Neural-network predictions for possibly hypothetical materials (not first-principles results)

Ti5Se4(100) (I4/m)/AgScO2(0001) (R-3m) by ML-r2SCAN+rVV10 with HSE06 band edges (remark: this method failed a lab check) => Ec − EF at the interface 2.19 eV
Ru(0001) (P6_3/mmc)/K2HgO2(110) (I4/mmm) by ML-r2SCAN+rVV10 with HSE06 band edges (remark: this method failed a lab check) => Ec − EF at the interface 0.44 eV
Co2AlSi2(0001) (P-3m1)/BaHfN2(001) (P4/nmm) by ML-r2SCAN+rVV10 with HSE06 band edges (remark: this method failed a lab check) => Ec − EF at the interface 1.42 eV
TiSi(110) (Pnma)/MgO(100) (Fm-3m) by ML-r2SCAN+rVV10 with HSE06 band edges (remark: this method failed a lab check) => Ec − EF at the interface 2.89 eV